Neural-network predictions for materials that may not exist

| Compound | Symmetry | Case | Functional | Median mean free path Λ of thermal energy carriers [nm] |
|---|---|---|---|---|
| As2BeMn2 | P3m1 | temperature: 300 K | ML-r²SCAN | 20.5 |
| Mg6Ni4Sb8ScTh2 | I-42m | temperature: 300 K | ML-r²SCAN | 41 |
| F6MgPt | Cc | temperature: 300 K | ML-r²SCAN | 33.8 |
| Cu5O4Sc | Pmma | temperature: 300 K | ML-r²SCAN | 10.5 |
| O7P2Se | Pmn2_1 | temperature: 300 K | ML-r2SCAN+rVV10 | 9.0 |
| Be2SSe | P-4m2 | temperature: 300 K | ML-r2SCAN+rVV10 | 207 |
| Ni2HgO4 | I41/a | at 300 K | ML-r²SCAN | 29.4 |
| Bi2BrErO4 | P4/mmm | temperature: 300 K | ML-r²SCAN | 30.5 |
| AsFeO6Pt | C2/c | temperature: 300 K | ML-r2SCAN+U | 50 |
| Zn4O3S | P-43m | at 300 K | ML-r2SCAN+rVV10 | 138 |
| BaF11NaZr2 | I4/m | temperature: 300 K | ML-r²SCAN | 10.5 |
| N5Sr6V | P6_3/mcm | temperature: 300 K | ML-r²SCAN | 18.1 |
| Ag2Ga2S3Se | C2 | temperature: 300 K | ML-r²SCAN | 5.7 |
| KLaSe3Sr | Pnma | temperature: 300 K | ML-r2SCAN+rVV10 | 14.8 |
| γ-Ni2O4Si | - | temperature: 300 K | ML-r2SCAN+U | 132 |
| Cs4NiP3PdSb | Pmc2_1 | temperature: 300 K | ML-r²SCAN | 6.6 |
| N2Na2Si | Cmc2_1 | temperature: 300 K | ML-r²SCAN | 29.8 |
| MnSe3Zr | C2/m | temperature: 300 K | ML-r²SCAN | 14.0 |
| Mg2Fe2Te5 | P-3m1 | at 300 K | ML-r2SCAN+rVV10 | 15.2 |
| K2LuNaP2 | Ibam | temperature: 300 K | ML-r2SCAN+rVV10 | 23.7 |
| Mg4S5Zn | P2/m | temperature: 300 K | ML-r2SCAN+rVV10 | 12.9 |
| F2Zn | Pnma | temperature: 300 K | ML-r²SCAN | 9.4 |
| Al2As2CaO7 | R32 | temperature: 300 K | ML-r²SCAN | 29.3 |
| Cd8K4Li2S3Te8 | P2_1/c | temperature: 300 K | ML-r2SCAN+rVV10 | 14.9 |